Machine-learning estimates for materials that may not exist (not first-principles results)

ML-r²SCAN run on Ti₆AlBi (space group R3̄m) finished: interband part of Im ε(ω) at a photon energy of 1 eV = 34.2
ML-r²SCAN run on Ba₃Al₂Ga₃IrRh (space group Pc) finished: interband part of Im ε(ω) at a photon energy of 1 eV = 26.8
ML-r²SCAN run on LaAlCu₂Zn (space group I4̄m2) finished: interband part of Im ε(ω) at a photon energy of 1 eV = 31.6
ML-r²SCAN run on Sr₇Co₈Sb₇AsO₄₆ (space group P4₂nm) finished: interband part of Im ε(ω) at a photon energy of 1 eV = 3.25
ML-r²SCAN run on SnMgRu₂Ge₂ (space group P4mm) finished: interband part of Im ε(ω) at a photon energy of 1 eV = 10.6
ML-r²SCAN run on CuMn₂InC (space group P4/mmm) finished: interband part of Im ε(ω) at a photon energy of 1 eV = 28.2
ML-r²SCAN run on CaRh6AsP3 (space group P-6m2) finished: interband part of Im ε(ω) at a photon energy of 1 eV = 24.1
ML-r²SCAN run on LiY₁₂Co₆ (space group Im3̄) finished: interband part of Im ε(ω) at a photon energy of 1 eV = 31.6
ML-r²SCAN run on Lu2B3Pt2 (space group Cmmm) finished: interband part of Im ε(ω) at a photon energy of 1 eV = 22.3
ML-r²SCAN run on Mg₂Fe₅Co₁₇Ni₆ (space group F4̄3m) finished: interband part of Im ε(ω) at a photon energy of 1 eV = 35.6
ML-r²SCAN run on SrTi₄N₆ (space group Cmcm) finished: interband part of Im ε(ω) at a photon energy of 1 eV = 5.27
ML-r²SCAN run on CaAuTi₂In (space group Imm2) finished: interband part of Im ε(ω) at a photon energy of 1 eV = 29.8